A fitted model's guesses for materials that may not exist

We ran ML-DFT-r2SCAN on Li2Mo3O7(PO4)2 in I41/amd (remark: without LO-TO splitting) and found that its maximum zone-center phonon frequency (no LO-TO splitting) is 1147 1/cm.
When K3Ba4Ca2U3O15 in P21 is calculated with ML-r²SCAN+U (remark: without LO-TO splitting), the maximum zone-center phonon frequency (no LO-TO splitting) is 705 1/cm.
We ran ML-DFT-r2SCAN on orthorhombic CrCuSrS3 in Cmcm, No. 63 (remark: without LO-TO splitting) and found that its maximum zone-center phonon frequency (no LO-TO splitting) is 333 1/cm.
We ran ML-DFT-r2SCAN on SrBa4S5 in C2/m (remark: without LO-TO splitting) and found that its maximum zone-center phonon frequency (no LO-TO splitting) is 232 1/cm.